Task: estimate the ML-HSE06 + spin-orbit coupling result for the interface of Ge with Ge0.96875Sn0.03125, strained to Si (001) (remark: this method failed a lab check).
Answer: valence band offset of the first layer with respect to the second layer -0.07 eV

Task: estimate the ML-HSE06 + spin-orbit coupling result for the interface of Si0.53125Ge0.46875 with Si0.84375Ge0.15625, strained to Ge (110) (remark: this method failed a lab check).
Answer: valence band offset of the first layer with respect to the second layer 0.16 eV

Task: estimate the ML-HSE06 + spin-orbit coupling result for the interface of In0.1875Al0.25Ga0.5625As with AlP0.75Sb0.25, strained to GaAs (001) (remark: this method failed a lab check).
Answer: valence band offset of the first layer with respect to the second layer 0.27 eV

Task: estimate the ML-HSE06 + spin-orbit coupling result for In0.125Ga0.875P/Al0.375Ga0.625As0.0625P0.9375 on GaAs0.75P0.25(110) (remark: this method failed a lab check).
Answer: valence band offset of the first layer with respect to the second layer 0.15 eV